Task: estimate the ML-r²SCAN result for ZrTaGaMg in P6̄m2, no. 187.
Answer: permittivity at 633 nm (ε2) 21.3

Q: What does ML-r²SCAN give for Zr2Ni2Ge3 in Cmcm?
A: The interband ε2 (1.25 eV) is 29.2.

Q: What does ML-r²SCAN give for Al₂Cr₃O₁₂ in P2₁/c, no. 14?
A: The longitudinal sound speed is 5.54 km/s.

Q: What does ML-r2SCAN+rVV10 give for Ge₂TeS in Pmc2₁, no. 26 (at 300 K)?
A: The four phonon percent of heat carrying phonons scattering is 14.9.